Machine-learning estimates, not calculations

With surrogate r2SCAN+rVV10, we obtain for P4/mbm Mo3B2(110) on Fm-3m ThSe(100) a work of separation of 3 J/m2.
Calculations on TaB (111)/t-ZrO₂ (001) with surrogate r2SCAN+rVV10 (remark: this method failed a lab check: work of separation) yield a work of separation of 2.4 J/m2.